Neural-network predictions for materials that may not exist (not simulated directly)

Formula  Symmetry  Case  Method  Remark  Result
MgZrRhIr  F-43m  (110) surface  ML-DFT-r2SCAN  -  work function Φ 4.26 eV
monoclinic MnGa<sub>9</sub>Fe<sub>3</sub>Pd<sub>3</sub>  Cm, No. 8  -  ML-DFT-PBEsol  -  bulk elastic modulus 146 GPa
rhombohedral LiNdSe<sub>2</sub>  R-3m, No. 166  (0001)-oriented surface  ML-r2SCAN+rVV10  -  surface energy σ 0.41 J/m^2
interface of NaTaO<sub>3</sub> with Ba<sub>0.5</sub>Ca<sub>0.5</sub>Sn<sub>0.25</sub>Ge<sub>0.75</sub>O<sub>3</sub>, coherently strained to (001)-oriented La<sub>0.5</sub>Y<sub>0.5</sub>Al<sub>0.5</sub>Sc<sub>0.5</sub>O<sub>3</sub>  -  -  an ML model of a dielectric-dependent hybrid + SOC  this method failed a lab check  valence band offset of NaTaO<sub>3</sub> with respect to Ba<sub>0.5</sub>Ca<sub>0.5</sub>Sn<sub>0.25</sub>Ge<sub>0.75</sub>O<sub>3</sub> -0.15 eV